At the ML-r²SCAN level, a substitutional Ge impurity at the P site (GeP) in PN (F-43m) (remark: further charges may be stable) shows a transition level above valence band (+1/0) of 0.76 eV. According to ML-r²SCAN, LuTl3As6H6O18 (Pnma) has an electronic permittivity by r2SCAN of 3.13. According to ML-r2SCAN+rVV10 with HSE06 band edges, Fm-3m LaP(100) on Fm-3m MgO(100) has a valence offset (film less substrate) of 2.95 eV. At the ML-HSE06 level, Pm on Zn's site in BaZnO2 (P3121) (remark: further charges may be stable; 4f levels left out) shows a transition level above valence band (+1/0) of 3.85 eV. According to ML-r²SCAN, Ba7Ta8O24 (P-3) has a bulk modulus of 179 GPa. At the ML-HSE06 level, Ge7H6Cl4F2O2 (Cc) shows an estimated band gap of 3.82 eV. According to an ML model of a dielectric-dependent hybrid+SOC, Sr0.5Ca0.5Zr0.75Sn0.25O3/BaZr0.75Hf0.25O3 on LaInO3(001) (remark: this method failed a lab check) has a hole barrier from the first layer into the second of -0.15 eV. At the ML-r2SCAN+rVV10 level, the Pd2Se5 bilayer (remark: this method failed a lab check) shows a work of separation of 0.484 J/m². According to ML-r²SCAN, a-(SiO2)0.521(Y2O3)0.212(MgO)0.182(TiO2)0.085 (remark: a learned potential made the glass) has a formation energy of -3.27 eV/atom. According to ML-r2SCAN+rVV10, SeS2 (0001) (R-3m) has an ionization energy of 6.01 eV. According to ML-HSE06, CsLiGaF5 (I-42d) has an estimated band gap of 8.42 eV. According to ML-r2SCAN+rVV10, the (010) surface of VSbP (Pmn21) has a work function of 4.87 eV. At the ML-r2SCAN+rVV10 level, CaAl4SnS8 (R3m) (remark: without LO-TO splitting) shows a highest zone-center phonon of 467 cm⁻¹. At the ML-r2SCAN with HSE06's shift level, a-Ge24Te64Se12 (at.%) (remark: a learned potential made the glass; this method failed a lab check) shows an estimated Tauc gap of 0.68 eV. According to ML-r2SCAN+rVV10, SnF4 (001)/rhombohedral Al2O3 (01-12) (remark: this method failed a lab check) has a work of separation of 0.80 J/m². At the ML-HSE06 level, a-Si0.62Al0.38O1.339N0.314 (remark: a learned potential made the glass) shows an estimated gap with tail states of 4.81 eV. According to ML-r2SCAN+rVV10, amorphous Zn53Ga27Si20 oxide (remark: a learned potential made the glass) has a Young's modulus of 88 GPa. According to ML-r2SCAN with HSE06's shift, amorphous Ge48Te39Se13 (remark: a learned potential made the glass; this method failed a lab check) has an estimated Tauc gap of 0.42 eV. At the ML-r2SCAN+rVV10 level, YSc4C4 (0 0 1) (I4/m) shows a work function of 3.73 eV. According to an ML model of a learned potential, a-Si0.68Y0.27Al0.05O1.577N0.175 has a density of 3.17 g/cm³. According to ML-r2SCAN on a learned potential's paths, migration of the Mg interstitial in MgZn3S4 (P-43m) (ion charge: 2, path: the easiest) has a migration barrier of 0.91 eV. At the ML-HSE06+SOC level, the junction between AlSb and InxAl1−xAs (x = 0.6875), strained to GaSb (001) (remark: this method failed a lab check) shows an electron barrier from the first layer into the second of -1.03 eV. At the ML model of a learned potential level, amorphous Si13Se71Te16 shows a density of 4.06 g/cm³. At the ML-r2SCAN with HSE06 band edges level, the ZrIr2–diamond (001) interface (remark: this method failed a lab check) shows an electron barrier of 4.13 eV. According to ML-r²SCAN, ZnAu2F8 (P1) has an electron effective mass of 2.49 electron masses. At the ML-r²SCAN level, Zr3PN (0 0 1) (Cmcm) shows a surface energy of 2.05 J/m². At the ML-r²SCAN level, MnRhAs (P-62m) (remark: without LO-TO splitting) shows a highest zone-center phonon of 265 cm⁻¹. At the ML-r²SCAN level, the ScIr–GaN (0001) interface shows an interface energy of 1.30 J/m². At the ML-r²SCAN level, Na3Ta18C7N10 (P-3m1) shows a phonon-limited resistivity at 300 K of 49 μΩ cm. At the ML-r²SCAN level, DyNiSi2 (Cmcm) shows a plasma frequency of 4.82 eV. At the ML-r²SCAN level, Y2Co3Ga9 (Cmcm) shows a plasma frequency of 2.87 eV. At the ML-r²SCAN level, Zr5Si3 (P6_3/mcm) shows a plasma energy in r2SCAN of 2.78 eV.